Nb in Co at 900 K was studied in ML-r²SCAN, where its free energy change per solute atom on segregation from the bulk to grain boundaries equals -0.53 eV.
yttrium in copper at 400 K was studied in ML-r²SCAN, where its free energy change per solute atom on segregation from the bulk to grain boundaries equals -1.47 eV.
Within ML-r²SCAN, antimony in copper at 800 K is found to have a free energy change per solute atom on segregation from the bulk to grain boundaries of -0.71 eV.
Within ML-r²SCAN, boron in aluminum at 550 K is found to have a free energy change per solute atom on segregation from the bulk to grain boundaries of -0.82 eV.
zirconium in silver at 400 K was studied in ML-r²SCAN, where its free energy change per solute atom on segregation from the bulk to grain boundaries equals -0.19 eV.
Within ML-r²SCAN, bromine in titanium at 650 K is found to have a free energy change per solute atom on segregation from the bulk to grain boundaries of -0.54 eV.
N in hcp Co at 600 K was studied in ML-r²SCAN, where its free energy change per solute atom on segregation from the bulk to grain boundaries equals -0.52 eV.
rhenium in titanium at 900 K was studied in ML-r²SCAN, where its free energy change per solute atom on segregation from the bulk to grain boundaries equals -0.44 eV.
sulfur in cobalt at 900 K was studied in ML-r²SCAN, where its free energy change per solute atom on segregation from the bulk to grain boundaries equals -1.01 eV.
In in Ir at 600 K was studied in ML-r²SCAN, where its free energy change per solute atom on segregation from the bulk to grain boundaries equals -0.80 eV.
Within ML-r²SCAN, palladium in molybdenum at 800 K is found to have a free energy change per solute atom on segregation from the bulk to grain boundaries of -1.14 eV.
lithium in platinum at 850 K was studied in ML-r²SCAN, where its free energy change per solute atom on segregation from the bulk to grain boundaries equals 0.04 eV.